Surrogate-model predictions

At the surrogate r2SCAN+rVV10 level, the LiPd(10-10)/BiO2(111) interface (remark: this method failed a lab check: work of separation) shows an ideal work of separation of 3.2 J/m2.

According to surrogate r2SCAN+rVV10, the HfSiS(001)/Nb5Ge3(110) interface has an ideal work of separation of 1.9 J/m2.

According to surrogate r2SCAN+rVV10, the V2AlC(10-10)/CoSn2(101) interface has an ideal work of separation of 1.8 J/m2.

According to surrogate r2SCAN+rVV10, the Nb4O5(100)/In(110) interface has an ideal work of separation of 2 J/m2.

According to surrogate r2SCAN+rVV10, ZnAl2O4(001) covered by TiAl(101) (remark: this method failed a lab check: a work of adhesion's change between two substrates) has an ideal work of separation of 1.5 J/m2.

According to surrogate r2SCAN+rVV10, the Pd(111)/Li2Se(111) interface (remark: this method failed a lab check: work of separation) has an ideal work of separation of 1.1 J/m2.

According to surrogate r2SCAN+rVV10, C-terminated Ti3AlC(111) covered by Ir(001) (remark: this method has passed no lab check, and failed one on pairs that react) has an ideal work of separation of 5.7 J/m2.

According to surrogate r2SCAN+rVV10, the MgPdF6(01-12)/SrTiN2(001) interface has an ideal work of separation of 2.1 J/m2.

At the surrogate r2SCAN+rVV10 level, the ZrTe2(0001)/TbZn(110) interface shows an ideal work of separation of 1.4 J/m2.

According to surrogate r2SCAN+rVV10, the Ti3Al(10-10)/hexagonal Co(10-11) interface has an ideal work of separation of 4.8 J/m2.

At the surrogate r2SCAN+rVV10 level, Pm-3m HoHg(110) on Fm-3m LaN(100) (remark: this method failed a lab check: work of separation) shows an ideal work of separation of 1.5 J/m2.

According to surrogate r2SCAN+rVV10, the ZrW2(110)/RbErS2(10-11) interface (remark: this method failed a lab check: work of separation) has an ideal work of separation of 1.5 J/m2.

At the surrogate r2SCAN+rVV10 level, YOF(0001) covered by Y(0001) (remark: this method failed a lab check: a work of adhesion's change between two substrates) shows an ideal work of separation of 0.8 J/m2.

At the surrogate r2SCAN+rVV10 level, the K(100)/YTaO4(001) interface (remark: this method failed a lab check: work of separation) shows an ideal work of separation of 0.6 J/m2.

At the surrogate r2SCAN+rVV10 level, rutile-type GeO2(110) covered by K(110) (remark: this method failed a lab check: a work of adhesion's change between two substrates) shows an ideal work of separation of 1.2 J/m2.

At the surrogate r2SCAN+rVV10 level, the NdMg2(111)/Cu3Au(111) interface shows an ideal work of separation of 2.4 J/m2.